According to ML-r²SCAN, La3Sm2Tm3S12 [I41/amd] has an electron effective mass of 0.75 electron masses.

According to ML-r²SCAN, RbHSeO3 [P-1] has an electron effective mass of 1.68 electron masses.

At the ML-r²SCAN level, Al12C3N8 [R3m] shows an electron effective mass of 0.41 electron masses.

According to ML-r²SCAN, ZnMn(SCN)4 [Pc] has an electron effective mass of 8.0 electron masses.

At the ML-r2SCAN+rVV10 level, K2HgAuCl6 [C2/m] shows an electron effective mass of 6.5 electron masses.

According to ML-r²SCAN, Na2GeO3 [Cmc21] has an electron effective mass of 0.44 electron masses.

According to ML-r2SCAN+rVV10, (H3O)2HfF6 [P-3m1] has an electron effective mass of 2.8 electron masses.

At the ML-r²SCAN level, Tl3(B12H12)Cl [R-3m] shows an electron effective mass of 0.84 electron masses.

At the ML-r²SCAN level, K4C2O[B4O8(OH)]2 [C2/c] shows an electron effective mass of 0.81 electron masses.

According to ML-r2SCAN+rVV10, BaLa2Se4 [Pccn] has an electron effective mass of 0.60 electron masses.

At the ML-r²SCAN level, Cs2Hf2Ag2W3O15 [P21/c] shows an electron effective mass of 2.50 electron masses.

According to ML-r²SCAN, CsNa2LuV2O8 [P-3m1] has an electron effective mass of 1.98 electron masses.

According to ML-r²SCAN, CsSO2(AsO4) [P-1] has an electron effective mass of 1.02 electron masses.

At the ML-r²SCAN level, RbBe2H5 [P4132] shows an electron effective mass of 1.15 electron masses.

At the ML-r²SCAN level, ZnZrSe3 [C2/m] shows an electron effective mass of 0.63 electron masses.

At the ML-r2SCAN+rVV10 level, Sr3CaN2Br2 [Cm] shows an electron effective mass of 0.56 electron masses.